# Properties predicted by machine learning

Formula	Space group	Case	Method	E_vac − E_VBM [eV]
Ca2LuNbS6 (100)	P21/c	from the bulk band edges	ML-DFT (r2SCAN)	6.2
HgMgTe2 (11-20)	R3m	from the bulk band edges	ML-r2SCAN+rVV10	5.4
TlGeSe3	Aea2	(110) surface, from the bulk band edges	ML-hybrid DFT (HSE06)	5.8
LiAuS (100)	Fddd	from the bulk band edges	ML-hybrid DFT (HSE06)	5.6
F2Si (110)	Fm-3m	from the bulk band edges	ML-DFT (r2SCAN)	6.2
AcI3 (011)	Cmcm	from the bulk band edges	ML-r2SCAN+rVV10	6.6
Te3Se3 (001)	Cm	from the bulk band edges	ML-hybrid DFT (HSE06)	5.0
GdYO2Cl2 (110)	P4mm	from the bulk band edges	ML-DFT (r2SCAN)	7.0